Surrogate-model predictions

[ML-predicted r²SCAN+rVV10] Pnnm CuSe2(010) on P-62m Pd2Ge(10-10): work of separation = 1.39 J/m²
[ML-predicted r²SCAN+rVV10] P63/mmc Ti(10-10) on R-3m Bi2Te2Se(0001) (remark: this method failed a lab check: work of separation): work of separation = 2.41 J/m²